Approximate values from a learned model for known or invented materials (not simulated directly).

Q: What does ML-r2SCAN shifted to the HSE06 gap give for Al3CdRbO6 (C2/c)?
A: The direct-transition absorption onset at α = 10 × 10⁴ cm⁻¹ is 6.13 eV.

Task: estimate the ML-r2SCAN shifted to the HSE06 gap result for Zr3Al4O12 (P1).
Answer: direct-transition absorption onset at α = 10 × 10⁴ cm⁻¹ 6.41 eV

Task: estimate the ML-r2SCAN shifted to the HSE06 gap result for HgCa2MgF8 (Pmmm).
Answer: direct-transition absorption onset at α = 10 × 10⁴ cm⁻¹ 6.63 eV

Task: estimate the ML-r2SCAN+rVV10 shifted to the HSE06 gap result for AgLiTeSe3 (P21/m).
Answer: direct-transition absorption onset at α = 10 × 10⁴ cm⁻¹ 1.62 eV

Q: What does ML-r2SCAN shifted to the HSE06 gap give for MnLa3O6 (Cmc21)?
A: The direct-transition absorption onset at α = 10 × 10⁴ cm⁻¹ is 3.43 eV.

Q: What does ML-r2SCAN shifted to the HSE06 gap give for Li4Au3CrO8 (R-3m)?
A: The direct-transition absorption onset at α = 10 × 10⁴ cm⁻¹ is 3.58 eV.

Q: What does ML-r2SCAN shifted to the HSE06 gap give for K2CuAlP2 (Ibam)?
A: The direct-transition absorption onset at α = 10 × 10⁴ cm⁻¹ is 2.88 eV.

Task: estimate the ML-r2SCAN+U shifted to the HSE06 gap result for Mn2OF3 (Imma).
Answer: direct-transition absorption onset at α = 10 × 10⁴ cm⁻¹ 1.88 eV

Q: What does ML-r2SCAN shifted to the HSE06 gap give for Sn2AlNaF8 (P-1)?
A: The direct-transition absorption onset at α = 10 × 10⁴ cm⁻¹ is 5.34 eV.

Task: estimate the ML-r2SCAN+rVV10 shifted to the HSE06 gap result for ThAg2K2Te4 (C2/m).
Answer: direct-transition absorption onset at α = 10 × 10⁴ cm⁻¹ 2.61 eV

Task: estimate the ML-r2SCAN+rVV10 shifted to the HSE06 gap result for C11H15BrO3 (P-1).
Answer: direct-transition absorption onset at α = 10 × 10⁴ cm⁻¹ 5.27 eV

Task: estimate the ML-r2SCAN+rVV10 shifted to the HSE06 gap result for Sn4Tl3CsS6 (P21).
Answer: direct-transition absorption onset at α = 10 × 10⁴ cm⁻¹ 2.33 eV

Q: What does ML-r2SCAN+rVV10 shifted to the HSE06 gap give for CuKCl2 (I-42d)?
A: The direct-transition absorption onset at α = 10 × 10⁴ cm⁻¹ is 4.96 eV.

Task: estimate the ML-r2SCAN shifted to the HSE06 gap result for LaTeF (P4/nmm).
Answer: direct-transition absorption onset at α = 10 × 10⁴ cm⁻¹ 2.81 eV

Task: estimate the ML-r2SCAN+rVV10 shifted to the HSE06 gap result for Tl5La7At21ICl4 (Cmcm).
Answer: direct-transition absorption onset at α = 10 × 10⁴ cm⁻¹ 3.37 eV

Task: estimate the ML-r2SCAN shifted to the HSE06 gap result for PbFCl-type LaSF.
Answer: direct-transition absorption onset at α = 10 × 10⁴ cm⁻¹ 3.99 eV

Task: estimate the ML-r2SCAN shifted to the HSE06 gap result for Na2Al2P2O (C2/m).
Answer: direct-transition absorption onset at α = 10 × 10⁴ cm⁻¹ 3.87 eV

Task: estimate the ML-r2SCAN+U shifted to the HSE06 gap result for PtMn6TiCl2O11 (P4mm).
Answer: direct-transition absorption onset at α = 10 × 10⁴ cm⁻¹ 2.92 eV

Q: What does ML-r2SCAN shifted to the HSE06 gap give for Ba7Cu17O24 (P1)?
A: The direct-transition absorption onset at α = 10 × 10⁴ cm⁻¹ is 2.83 eV.

Task: estimate the ML-r2SCAN shifted to the HSE06 gap result for In8Cu7KS16 (I-4).
Answer: direct-transition absorption onset at α = 10 × 10⁴ cm⁻¹ 2.48 eV

Task: estimate the ML-r2SCAN shifted to the HSE06 gap result for BiCs3F7 (Cm).
Answer: direct-transition absorption onset at α = 10 × 10⁴ cm⁻¹ 4.19 eV

Task: estimate the ML-r2SCAN+rVV10 shifted to the HSE06 gap result for NpHo2Cs2Te6 (C2/m).
Answer: direct-transition absorption onset at α = 10 × 10⁴ cm⁻¹ 2.17 eV

Task: estimate the ML-r2SCAN shifted to the HSE06 gap result for PtFr3S4 (I4/mmm).
Answer: direct-transition absorption onset at α = 10 × 10⁴ cm⁻¹ 1.79 eV

Task: estimate the ML-r2SCAN+U shifted to the HSE06 gap result for CrCoI5 (C2/c).
Answer: direct-transition absorption onset at α = 10 × 10⁴ cm⁻¹ 2.13 eV

Task: estimate the ML-r2SCAN+U shifted to the HSE06 gap result for VBiSrO5 (Pbca).
Answer: direct-transition absorption onset at α = 10 × 10⁴ cm⁻¹ 4.86 eV

Task: estimate the ML-r2SCAN shifted to the HSE06 gap result for Ca3Sr3Ge4O14 (Pbam).
Answer: direct-transition absorption onset at α = 10 × 10⁴ cm⁻¹ 5.96 eV

Q: What does ML-r2SCAN shifted to the HSE06 gap give for Li5KBr6 (C2/m)?
A: The direct-transition absorption onset at α = 10 × 10⁴ cm⁻¹ is 6.80 eV.

Q: What does ML-r2SCAN shifted to the HSE06 gap give for Rh2Ge3O3 (R-3)?
A: The direct-transition absorption onset at α = 10 × 10⁴ cm⁻¹ is 2.40 eV.

Q: What does ML-r2SCAN+rVV10 shifted to the HSE06 gap give for CdSiGeTe4S (P-1)?
A: The direct-transition absorption onset at α = 10 × 10⁴ cm⁻¹ is 2.03 eV.

Task: estimate the ML-r2SCAN+rVV10 shifted to the HSE06 gap result for W6TeBr3Cl7 (R32).
Answer: direct-transition absorption onset at α = 10 × 10⁴ cm⁻¹ 2.92 eV

Task: estimate the ML-r2SCAN+rVV10 shifted to the HSE06 gap result for Se6H18MgBr4O12S2 (P-1).
Answer: direct-transition absorption onset at α = 10 × 10⁴ cm⁻¹ 4.13 eV

Q: What does ML-r2SCAN+rVV10 shifted to the HSE06 gap give for MnTlCsBr2Cl2 (I4mm)?
A: The direct-transition absorption onset at α = 10 × 10⁴ cm⁻¹ is 4.90 eV.